Machine-learning estimates, not calculations

zinc-blende InP, C_In-Ga_P pair; estimated HSE06; charge-neutral pair binding energy 2.03 eV
α-GaN, Ge on the Ga site paired with P replacing a Ga atom; estimated HSE06; binding energy (positive if they attract) (Ge_Ga(+1) + P_Ga(0) → Ge_Ga–P_Ga(+1)) 0.27 eV
α-quartz SiO2, first-neighbour pair formed by the Zr-on-Si substitution and substitutional Fe on the Si site; surrogate HSE06; binding energy with the Fermi level at the conduction band's bottom -0.3 eV
bixbyite In2O3, Co_i defect and one K atom in an interstitial position on neighbouring sites; ML-predicted HSE06; neutral complex dissociation energy -0.25 eV
beta-Ga2O3, Ca_Ga substitutional defect as a nearest neighbour of an extra N atom between lattice sites; ML-estimated HSE06; stabilization energy of the pair in Ca_Ga(-1) + N_i(+2) → Ca_Ga–N_i(+1) 1.13 eV
4H-SiC, first-neighbour pair formed by the N_C substitutional defect and Te occupying one Si site; surrogate HSE06; binding energy at E_F = the valence band's top -1.49 eV
bulk hexagonal BN, F on N's site next to a vacancy of N; ML-predicted HSE06; binding energy of the complex formed via F_N(+1) + v_N(+1) → F_N–v_N(+2) -0.28 eV
InGaZnO4 in P2/m, complex of a vacancy on the Zn sublattice and substitutional La on the Ga site at nearest-neighbour separation, an ordered alloy; ML-HSE06; neutral binding energy 0.99 eV
litharge-type SnO, Fe_Sn substitutional defect paired with Fe at a site normally held by Sn at nearest-neighbour distance; surrogate HSE06; binding energy, neutral complex from neutral partners 0.24 eV
θ-Al2O3, Si on Al's site next to interstitial Mn; ML-predicted HSE06; complex binding energy, Si_Al(+1) + Mn_i(+1) → Si_Al–Mn_i(+2) -0.39 eV
wurtzite AlN, 1NN complex of a single Al vacancy with Na at an interstitial site; ML-estimated HSE06; pair binding energy for a Fermi level at mid-gap 3.65 eV
monoclinic ZrO2, single Mg atom replacing Zr paired with a vacancy on the Zr sublattice at nearest-neighbour distance; surrogate HSE06; fixed-charge binding energy for Mg_Zr(-2) + v_Zr(-4) → Mg_Zr–v_Zr(-6) -1.08 eV
β-Si3N4 in P63/m, calcium substituting for silicon paired with an O_i interstitial; estimated HSE06; complex binding energy with E_F at the conduction band's bottom -1.07 eV
monoclinic HfO2 in P21/c, first-neighbour pair formed by B at a site normally held by Hf and the B_Hf substitutional defect; ML-HSE06; binding energy (positive if they attract) (B_Hf(-1) + B_Hf(-1) → B_Hf–B_Hf(-2)) 0.46 eV
anatase TiO2, C_i-C_i pair; surrogate HSE06; binding energy of the pair in charge state 0 2.18 eV
zinc-blende CdTe, substitutional C on the Cd sublattice paired with Si replacing a Cd atom; ML-HSE06; neutral binding energy 0.61 eV
diamond-cubic Ge, Ga on Ge's site next to Pd on Ge's site; ML-estimated HSE06; energy released by the reaction Ga_Ge(-1) + Pd_Ge(+1) → Ga_Ge–Pd_Ge(0) 0.52 eV
In0.5Ga0.5As, with In and Ga in alternate (001) planes (the real alloy is mostly random), Ge on Ga's site next to S on As's site; ML-predicted HSE06; binding energy of the complex formed via Ge_Ga(+1) + S_As(+1) → Ge_Ga–S_As(+2) -0.53 eV
diamond, O at a C site paired with a N interstitial; surrogate HSE06; neutral-state association energy 4.41 eV
diamond cubic Si in Fd-3m, Li interstitial next to a Li atom at an interstitial site; ML-estimated HSE06; charge-conserving binding energy for Li_i(+1) + Li_i(+1) + 2 e⁻ → Li_i–Li_i(0) -0.03 eV
SiGe, ordered as zinc blende (the real alloy is random), extra O atom between lattice sites directly beside a single Be atom replacing Ge; ML-predicted HSE06; fixed-charge binding energy for Be_Ge(-2) + O_i(0) → Be_Ge–O_i(-2) 0.5 eV
zinc-blende ZnSe, one Ag atom in place of a host Zn atom and a single O atom replacing Se on neighbouring sites; ML-predicted HSE06; equilibrium binding energy at the valence band's top 0.39 eV
zincite (ZnO), Sn_Zn-C_i complex; ML-predicted HSE06; binding energy (positive if they attract) (Fermi level at the valence band's top) -1.95 eV
α-quartz GeO2, complex of an Al_Ge substitution and a nickel atom at an interstitial site; ML-estimated HSE06; energy gain upon Al_Ge(-1) + Ni_i(+1) → Al_Ge–Ni_i(0) 1.17 eV
2H-WSe2, substitutional Ti on the W sublattice paired with interstitial H; ML-predicted HSE06; Fermi-level-dependent binding energy at the valence band's top 0.47 eV
cubic Sc2O3 in Ia-3, nearest-neighbour configuration of C occupying one Sc site and an extra H atom between lattice sites; estimated HSE06; binding energy (attraction positive) for C_Sc(-1) + H_i(-1) → C_Sc–H_i(-2) 2.09 eV
zinc-blende GaAs in F-43m, one Fe atom in an interstitial position and Si at a site normally held by Ga on neighbouring sites; estimated HSE06; binding energy with pair and constituents neutral 0.08 eV
zinc-blende GaSb in F-43m, substitutional La on the Ga sublattice paired with Li substituting for Ga; ML-HSE06; binding energy, neutral complex from neutral partners 0.24 eV